Estimated by a model fitted to DFT

formula, method, remark, result
ZnO(10-10) on a HfO2(001) [Pbca] substrate, surrogate r2SCAN+rVV10, -, separation work 1.56 J m-2
B6P(10-11) on a ZnRh2O4(110) substrate, surrogate r2SCAN+rVV10, -, separation work 3.51 J m-2
Ga(010) on Ti-ended Ti2AlN(0001) (211 MAX structure), surrogate r2SCAN+rVV10, "this method has passed no lab check, and failed one on pairs that react", ideal work of separation (W_sep) 3.87 J m-2
WB(001) on a Ta2Si(211) substrate, surrogate r2SCAN+rVV10, -, separation work 4.72 J m-2
Fd-3m ZnAl2O4(100) on Fm-3m SrO(100), surrogate r2SCAN+rVV10, -, separation work 1.34 J m-2
P63/mmc Ti2AlN(0001) on I4/mcm Nb5Ge3(101), surrogate r2SCAN+rVV10, -, separation work 4.71 J m-2
LaCuO3(11-20) on a NdAlO3(10-14) substrate, surrogate r2SCAN+rVV10, this method failed a lab check: work of separation, separation work 3 J m-2
Pm-3m RuAl(100) on P6/mmm YCu5(0001), surrogate r2SCAN+rVV10, -, separation work 4.39 J m-2
tetragonal MoO2(100) on a BaAg5(10-10) substrate, surrogate r2SCAN+rVV10, -, separation work 1.59 J m-2
MgGeP2(001) on a NaTmS2(10-14) substrate, surrogate r2SCAN+rVV10, -, separation work 0.87 J m-2
Ta2C(0001) on a Ga2AsP(100) [zincblende (110)] substrate, surrogate r2SCAN+rVV10, this method failed a lab check: work of separation, separation work 3.19 J m-2
R-3m Ti5Al2C3(0001) on I-42d MgSiAs2(110), surrogate r2SCAN+rVV10, this method failed a lab check: work of separation, separation work 2.96 J m-2
B13C2(0001) on a ZnSnF6(01-12) substrate, surrogate r2SCAN+rVV10, this method failed a lab check: work of separation, separation work 1.11 J m-2
Fm-3m LaBi(100) on I-42m Zr3GeO8(001), surrogate r2SCAN+rVV10, this method failed a lab check: work of separation, separation work 1.33 J m-2
HfN(100) on a PrMg2(111) substrate, surrogate r2SCAN+rVV10, -, separation work 1.84 J m-2
I4/mmm In(101) on Cmcm Pd3Te2(010), surrogate r2SCAN+rVV10, -, separation work 1.75 J m-2